Surrogate-model predictions

{"compound": "BN", "space_group": "F-43m, no. 216", "system": "Nb–Se complex (Nb_B–Se_N)", "method": "ML-predicted HSE06", "remark": "shallow levels aren't counted", "transition level above valence band (+3/+2) [eV]": 1.79}
{"compound": "C-type Sc2O3", "system": "F–Cl complex (F_O–Cl_i)", "method": "estimated HSE06", "remark": "shallow levels aren't counted", "transition level above valence band (0/-2) [eV]": 5.4}